a-Ge₃₁Sb₁₀Te₂₆Se₃₃ (at.%) / an ML model of a learned potential / density: 4.98 g/cm³
interface between ScO₁.₂₉N₀.₁₄ and ML MoS₂ / ML-r2SCAN with hybrid band edges (remark: a learned potential made the glass; this method failed a lab check) / electron barrier: 2.66 eV
ordered SrMgGe₀.₅Si₀.₅ in P4mm, Al(Ge) / ML-hybrid DFT (HSE06) (remark: further charges may be stable) / transition level above valence band (0/-1): 0.10 eV
Na5Bi2Sb3Se4S6 in P1 / ML-r2SCAN+rVV10 / hole mass: 0.82 m_e
IrZnIn in Pmmm / ML-DFT (r2SCAN) / formation energy: -0.27 eV per atom
Ca₃Be₄Zn₂N₆ in P321, Beᵢ / ML-DD-RSH-CAM (remark: further charges may be stable) / transition level above valence band (+1/0): 3.17 eV
Mg₃P₈Te₃ in P2₁/m / ML-r2SCAN+rVV10 / predicted band gap: 0.83 eV
film of tetragonal ZnGa₂S₄(100) on monoclinic LaVO₄(001) / ML-r2SCAN+rVV10 with HSE06 band edges / valence offset (film less substrate): 1.45 eV
Pd2Ni9 in Cmcm, (010) surface / ML-RPBE / adsorption energy of OH by RPBE: 0.15 eV
Cd₃Se₄ in Pm3̄ / ML-r2SCAN+rVV10 / bulk modulus: 54 GPa
monolayer GeS on Pb(100) / ML-r2SCAN+rVV10 with HSE06 band edges (remark: this method failed a lab check) / electron barrier: 0.88 eV
Mo in Ni at 600 K / ML-DFT (r2SCAN) / free energy of segregation to grain boundaries: -0.28 eV
Sc₃Co₃Zn₈ in Immm / ML-DFT (r2SCAN) / predicted band gap: 0.00 eV
SmLaC₂(101̄4) in R3̄m / ML-DFT (LDA) / work function: 2.71 eV
a-Al₂O₃–B₂O₃–ZrO₂ (36.2 mol% Al₂O₃, 36.2 mol% B₂O₃, 27.6 mol% ZrO₂) / ML-r2SCAN+rVV10 (remark: a learned potential made the glass) / Young's modulus: 100 GPa
ScAl(0 1 0) in Cmcm / ML-BEEF-vdW, on RPBE's structures / adsorption energy of H by BEEF-vdW: -0.28 eV
In₂N in P4₂/nmc / ML-hybrid DFT (HSE06) / predicted band gap: 0.00 eV
Cu(100)–ML ZrNCl interface / ML-r2SCAN+rVV10 with HSE06 band edges (remark: this method failed a lab check) / electron barrier: 0.12 eV
YZn₁₂ on a GaN(0001̄) substrate / ML-DFT (r2SCAN) / interface energy: 1.26 J/m²
film of orthorhombic FeAs₂(010) on orthorhombic ScAlO₃(100), fit 2 / ML-r2SCAN+rVV10 with HSE06 band edges / valence offset (film less substrate): 2.81 eV
hexagonal Cr₂AlC(101̄0)/tetragonal Bi₂MgO₆(110) interface / ML-r2SCAN+rVV10 with HSE06 band edges (remark: this method failed a lab check) / electron barrier: -0.92 eV
Na₃Mn₂US₆ in C2/m, calculated at 300 K / ML-DFT (r2SCAN) / isotopically pure lattice thermal conductivity: 1.95 W/(m K)
a-Sc₀.₆₉Sr₀.₁₉Hf₀.₁₂O₀.₅₉N₀.₅₉ / ML-r2SCAN+rVV10 (remark: a learned potential made the glass) / Young's modulus: 118 GPa
SiO₂/HfO₂ (amorphous, dipole layer: Al oxide) / ML-DFT (r2SCAN) (remark: a learned potential made the glass; this method failed a lab check; the HfO2 is largely crystalline) / threshold shift: 0.200 V